{"compound": "YCuAsO5", "space_group": "P4mm", "method": "ML-r²SCAN", "hole mass [m_e]": 3.19}
{"compound": "S13H28N2O13", "space_group": "P1", "method": "ML-r²SCAN+rVV10", "hole mass [m_e]": 13.4}
{"compound": "K2BiNp3O12", "space_group": "C2/m", "method": "ML-r²SCAN", "hole mass [m_e]": 13.3}
{"compound": "C5H5ON3", "space_group": "P-1", "method": "ML-r²SCAN+rVV10", "hole mass [m_e]": 5.8}
{"compound": "Na2TlSbF6", "space_group": "R3", "method": "ML-r²SCAN", "hole mass [m_e]": 5.0}
{"compound": "Bi2GeSe4", "space_group": "R3m", "method": "ML-r²SCAN", "hole mass [m_e]": 0.45}
{"compound": "Zr2SiTbN5", "space_group": "Cmc2_1", "method": "ML-r²SCAN", "hole mass [m_e]": 0.89}
{"compound": "NaGdC2Te6", "space_group": "P-1", "method": "ML-r²SCAN+rVV10", "hole mass [m_e]": 0.75}
{"compound": "Na2RbCaBr5", "space_group": "Cmc2_1", "method": "ML-r²SCAN+rVV10", "hole mass [m_e]": 3.8}
{"compound": "Cs2Ca3Br8", "space_group": "C2/m", "method": "ML-r²SCAN+rVV10", "hole mass [m_e]": 7.8}
{"compound": "KBiSnS3", "space_group": "P21/m", "method": "ML-r²SCAN+rVV10", "hole mass [m_e]": 1.35}
{"compound": "NaAl2O2N", "space_group": "P6_3/mmc", "method": "ML-r²SCAN", "hole mass [m_e]": 1.68}